Estimates, from a fitted model

It is known that CaSi3 has an ML-estimated melting point T_m of 1282 K.
Actually the ML-estimated melting point of PtCd6 is 759 K.